Estimates, from a fitted model

Table. ML-estimated elastic constant C12 [GPa].
ZrW1.8Mo0.2O8 = 71
Rb0.03K0.97 = 3.05
Rh0.6Pt0.4 = 205
Cr0.02Fe0.98 = 125
Ti0.93Gd0.07O1.9091 = 144
Pr0.9Tb0.1 = 22.3
Br4 Pr1 Rb1 = 11.8
Cu1 Rh1 Zr1 = 135
Fe1 Tc1 = 161
Ba1 Cl1 F7 Mn1 Zr1 = 41.1
Ca2 Tl1 = 22.7
Bi1.9Yb0.1Te3 = 21.6
Mn0.705Zn0.235O = 111
As1 In1 S4 = 3.72
S8 Ti1 W2 = 25.5
Os0.58Rh0.42 = 215
W1.91Pt2.09 = 201
Sc3W (Fm-3m) = 65
ordered Rb0.5Li0.5Cl = 11.7
Cu1 Mn1 Y2 = 41.3
Al1 Cr2 K1 O8 = 30.7
Cs3As4.7P0.3O9 = 14.1
Pb3MgTa2O9 = 80
La3NaSrTiO8 = 77